Estimates, from a fitted model

# ML-estimated band gap energy [eV]; ML-estimated thermal conductivity k [W m⁻¹ K⁻¹]; ML-estimated characteristic Debye temperature [K]; ML-estimated polycrystalline shear modulus [gigapascals]
MgSb2Zn2 (space group P-3m1, #164) is 0.26 2.00 226 19.2
Lu3.92Dy0.08Zr3O12 is 5.2 2.07 474 92
NiSb0.8Bi0.2O3 is 2.6 3.69 468 80
Br6Cs2GePb is 2.0 0.381 132 7.7
Ba1.99Ca0.01Zn0.2B2S5.2 is 3.5 1.03 240 16.4
CrO6SSr is 2.1 3.17 426 37.9
B2ErGaO6 is 6.2 6.7 591 87
Br3Se4 (space group C2/m, #12) is 1.9 0.83 128 5.8
Ho4Pb9S15 (space group R3m, #160) is 1.2 1.00 210 29.9
Al0.15Ga0.85P is 2.3 26.7 445 53
NaBSe1.92Te0.08 is 2.6 1.39 194 9.8
Ag0.02K0.98AlO2 is 5.4 3.54 486 36.7
La6P3ClO4 is 1.7 2.03 293 37.4
CeEuO8V2 is 2.8 3.77 381 43.6
Mn0.17Ni0.83TiO3 is 2.2 3.90 596 82
K0.25Rb0.75LaS2 is 3.7 1.92 244 21.9
AlClO3Sr2 is 5.6 2.86 453 55
As0.97N0.03 is 0.70 4.26 254 26.9
Cs2Ba3(V2O7)2 is 3.1 1.33 250 16.9
BaTa2As2O11 is 3.8 2.57 355 44.8
MgN4Sb2 (space group P42/mbc, #135) is 2.1 8.7 360 41.1
BiHf2NaO6 is 3.4 1.67 398 74
AlV(SeS4)2 is 1.4 1.53 210 9.7
P2Rb2Si (space group Ibam, #72) is 2.0 1.73 200 10.0
EuHgSe4Sn is 1.8 0.65 161 15.6
Sn0.76Ge0.19Se is 0.9 0.79 187 16.1
SSe5Sr6 is 3.8 4.80 266 30.5
HfKPbTe3 is 0.72 0.57 141 14.3
KO2Yb is 4.5 4.29 372 49.0
CeGaNa2S4 is 2.6 1.51 286 21.3
F2IO2Tl is 4.0 0.497 151 10.0
Cr5RbS14Sc4 is 1.1 1.93 352 37.1